Surrogate-model predictions

{"compound": "4H-SiC", "space_group": "P6₃mc, No. 186", "system": "cobalt–lithium defect pair (Co(Si)–Li(Si))", "method": "estimated HSE06", "E_bind (isolated defects minus complex) for (Co(Si)–Li(Si))⁵⁻ formed from Co(Si)²⁻ + Li(Si)³⁻ [eV]": -2.14}